# Estimates from a network trained on simulations for real and hypothetical materials

* YAlO₃ (yttrium orthoaluminate) (Imma), (121) face: an ML model of the study of adsorption in HSE06 (starting from r²SCAN's structures) E_ads(F) from HSE06 0.53 eV
* MnCo₆P₃ (P2₁/m), (001) face: ML-r2SCAN DFT-r2SCAN COOH adsorption energy -1.52 eV
* YMgIn (Pnma), (101) face: an ML model of the study of adsorption in HSE06+D4 (starting from r²SCAN's structures) E_ads of OH (HSE06+D4) -2.52 eV
* Hf₄Ir₂N (Fd-3m), (111) face: an ML model of the study of adsorption in HSE06+D4 (starting from r²SCAN's structures) E_ads of CO (HSE06+D4) -3.27 eV
* Ca₃LaZn₄ (P4/mmm), (104) face: ML-BEEF-vdW, on RPBE's structures BEEF-vdW hydrogen adsorption energy E_ads -0.47 eV
* BP2 (P21/c), (100) surface: an ML model of the study of adsorption in HSE06 (starting from r²SCAN's structures) E_ads(H) from HSE06 0.07 eV
* YSc2MgC (P4/mmm), (111) surface: ML-RPBE energy of hydrogen adsorption with the revised Perdew–Burke–Ernzerhof (RPBE) functional -1.06 eV
* Hf₉Ta₂Cd₃SiB₁₂ (P3m1), (11-20) face: ML-r2SCAN DFT-r2SCAN CO adsorption energy -2.70 eV
* SrAu₁₂ (P-3m1), (10-14) face: ML-RPBE ΔE_OH* (RPBE) 0.06 eV
* Sc₃Cu₂Au (P-3m1), (10-11) face: ML-RPBE ΔE_CO* (RPBE) -1.68 eV
* Ru₇PtO₁₆ (Immm), (010) face: ML-r2SCAN r2SCAN-calculated hydrogen adsorption energy ΔE_H -1.18 eV
* Ti₄WZn₃ (P4/mmm), (113) face: ML-r2SCAN r2SCAN-calculated hydrogen adsorption energy ΔE_H -1.19 eV
* MgCa₃Se₄ (P-43m), (100) face: ML-RPBE energy of carbon adsorption with the revised Perdew–Burke–Ernzerhof (RPBE) functional 4.80 eV
* MgHf4In5 (P4/mmm), (112) surface: ML-RPBE energy of hydrogen adsorption with the revised Perdew–Burke–Ernzerhof (RPBE) functional -0.73 eV
* Cu₂MoO₆ (C2/c), (31-3) face: ML-RPBE energy of nitrogen adsorption with the revised Perdew–Burke–Ernzerhof (RPBE) functional 2.21 eV
* RhSi₂ (Fm-3m), (100) face: an ML model of the study of adsorption in HSE06 (starting from r²SCAN's structures) E_ads(S) from HSE06 -1.08 eV